Calculated results with some random noise added

formula, case, functional, remark, result
ferroelectric orthorhombic hafnium oxide, Al_Hf–Zr_Hf complex, approximate HSE, the host may rearrange around Al_Hf–Zr_Hf(+2), double donor level (2+/1+) above E_v 0.34 eV
gallium nitride (GaN), As_N–S_N complex, approximate HSE, -, double donor level (2+/1+) above E_v 0.08 eV
silicon (Si), Sb_Si–Si_i complex, approximate HSE, -, complex binding energy (> 0 is attractive) for Sb_Si^{1+} + Si_i^{1+} → (Sb_Si–Si_i)^{2+} -0.26 eV
4H-silicon carbide, Be_Si–Be_Si complex, approximate HSE, Be_Si–Be_Si(-4) may not be converged; Be_Si–Be_Si can rearrange into a lower defect, complex binding energy (> 0 is attractive) for Be_Si^{2-} + Be_Si^{2-} → (Be_Si–Be_Si)^{4-} -2.07 eV